# Approximate values from a learned model for known or invented materials

interface of CdS$_{1-x}$Se$_{x}$ (x = 0.5625) with In$_{0.375}$Al$_{0.5625}$Ga$_{0.0625}$As$_{0.75}$P$_{0.25}$ on a (001) Al$_{0.5}$Ga$_{0.5}$Sb substrate
functional: ML-HSE06+SOC
remark: this method failed a lab check
conduction band offset ΔE$_{c}$ (positive if lower in CdS$_{0.4375}$Se$_{0.5625}$): 0.51 eV

interface between Cr$_{3}$Ga and Cd$_{2}$SeTe(001)
functional: ML-r²SCAN
interface energy: 1.50 J/m²

KCaAcCl6 in P-31c
functional: ML-r²SCAN+rVV10
formation energy per atom: -2.70 eV/atom

hexagonal CuAlO$_{2}$(10-10) covered by cubic MgSe(100)
functional: ML-r²SCAN+rVV10
remark: this method failed a lab check
work of separation: 0.54 J/m²

monoclinic Ga$_{4}$GeO$_{8}$(20-1) contacted by hexagonal AlB$_{2}$(10-11)
functional: ML-r²SCAN+rVV10 with HSE06 band edges
remark: this method failed a lab check
barrier height Φ$_{Bn}$: 0.14 eV

interface of CaHfO$_{3}$ with Ba$_{0.5}$Sr$_{0.5}$Hf$_{0.5}$Ge$_{0.5}$O$_{3}$ on a (001) Ba$_{0.5}$Pb$_{0.5}$TiO$_{3}$ substrate
functional: an ML model of a dielectric-dependent hybrid+SOC
remark: this method failed a lab check
conduction band offset ΔE$_{c}$ (positive if lower in CaHfO$_{3}$): 0.04 eV

interface between RuB$_{2}$ and Ge(001)
functional: ML-r²SCAN with HSE06 band edges
remark: this method failed a lab check
barrier height Φ$_{Bn}$: 0.58 eV

Bi(0001) deposited on BeO(10−10) (wurtzite type)
functional: ML-r²SCAN+rVV10 with HSE06 band edges
barrier height Φ$_{Bn}$: 5.29 eV

ZrAl$_{2}$Cu$_{4}$Pd$_{9}$Rh in P4/mmm
functional: ML-r²SCAN
estimated band gap E$_{g}$: 0.00 eV

stack with a mixed oxide of lithium (75%) and europium (25%) between amorphous SiO$_{2}$ and amorphous HfO$_{2}$
functional: ML-r²SCAN
remark: a learned potential made the glass; this method failed a lab check; the HfO2 is largely crystalline
gate threshold voltage shift: -0.770 V

LiAg$_{3}$Bi$_{4}$Pd$_{8}$F$_{32}$ in I422
functional: ML-r²SCAN
hole effective mass: 15.8 m_e

Ta$_{10}$AlGa$_{2}$C$_{6}$ in R-3
functional: ML-r²SCAN
formation energy per atom: -0.59 eV/atom

Ge$_{3}$N$_{4}$ in Fd-3m, As atom occupying a Ge lattice site
functional: ML-DD-RSH-CAM
remark: further charges may be stable
(+/0) CTL above the VBM: 3.50 eV

crystalline AgCd/a-SiO$_{2}$
functional: ML-r²SCAN
remark: a learned potential made the glass; this method failed a lab check
gate electrode EWF: 4.06 eV

SrLu2F8 in C2/m
functional: ML-r²SCAN
m$_{e}$*: 0.60 m_e

Sc$_{6}$Hg$_{3}$S$_{4}$O$_{8}$ in P-1
functional: ML-r²SCAN+rVV10
hole effective mass: 1.11 m_e

HfTi$_{2}$NiRuAu$_{3}$ in Immm
functional: ML-r²SCAN
formation energy per atom: -0.45 eV/atom

CuAg2Zn in P4/mmm
functional: ML-r²SCAN
elastic shear modulus: 29.1 GPa

Sc$_{2}$SbO$_{6}$ in I4$_{1}$/amd
functional: ML-r²SCAN+U
elastic shear modulus: 62 GPa

MnF4 in P21/c
functional: ML-r²SCAN+U+rVV10
remark: without LO-TO splitting
highest-frequency Γ mode without LO–TO splitting: 782 cm^-1

Li$_{2}$ThTe$_{3}$ in Fddd, (131) facet, from the bulk band edges
functional: ML-r²SCAN
ionisation energy: 5.26 eV

KBaCuSnSe$_{4}$ in I222, Se monovacancy, at the chemical potential limit most favorable to the defect
functional: ML-r²SCAN+rVV10 with HSE06 band edges
remark: further charges may be stable
formation energy ΔE$_{f}$ with the Fermi level at the center of the bandgap: 1.20 eV

GaSb/CdSe on GaSb(001)
functional: ML-HSE06+SOC
remark: this method failed a lab check
conduction band offset ΔE$_{c}$ (positive if lower in GaSb): -0.64 eV

cubic SrN$_{2}$O$_{6}$(100) contacted by cubic LaSe(100)
functional: ML-r²SCAN+rVV10 with HSE06 band edges
remark: this method failed a lab check
barrier height Φ$_{Bn}$: 0.63 eV